At the ML-r2SCAN+rVV10 level, C11H18CdO10 in P-1 shows a hole mass of 8.1 m_e. According to ML-r²SCAN, Ca3Ge9B36C in R3m has a hole mass of 0.79 m_e. According to ML-r²SCAN, CsBi2SbS2O11 in P212121 has a hole mass of 6.1 m_e. According to ML-r²SCAN, Sc15Ga3Os2O33 in C2/m has a hole mass of 13.4 m_e. At the ML-r²SCAN level, Rb3SrZn2F9 in P-3m1 shows a hole mass of 2.53 m_e. At the ML model of a calculation of effective masses (r2SCAN on HSE06+D3's structure, without spin-orbit coupling) level, In2S5 in C2/c shows a mean hole mass of 2.00 mₑ. At the ML-r²SCAN level, Na3K(O2)4 in I-42m shows a hole mass of 9.7 m_e. At the ML-r2SCAN+rVV10 level, K10H11N3S in Cc shows a hole mass of 17.4 m_e. At the ML-r²SCAN level, CsRbSe2O7 in C2/c shows a hole mass of 19.7 m_e. At the ML-r2SCAN+rVV10 level, CsTlSBr2Cl2 in I4mm shows a hole mass of 1.39 m_e. According to ML-r²SCAN, AgZnPS3 in Cc has a hole mass of 1.24 m_e. According to ML-r2SCAN+rVV10, MgGa2SeSBr2 in R-3m has a hole mass of 0.93 m_e. At the ML-r²SCAN level, LaRh3F12 in R-3c shows a hole mass of 13.2 m_e. At the ML-r2SCAN+rVV10 level, Ba2Cd4Br6O3 in C2 shows a hole mass of 2.98 m_e. According to ML-r2SCAN+U, Fe5I2Br3Cl10 in P21/m has a hole mass of 3.6 m_e. At the ML-r²SCAN level, KCuNpS3 in Cmcm shows a hole mass of 3.3 m_e.